A fitted model's guesses for real and hypothetical materials (not first-principles results).

formula & space group & method & valence-band hole effective mass [m₀] \\
\hline
SrV$_3$O$_7$ & Pmmn, No. 59 & ML-r²SCAN & 15 \\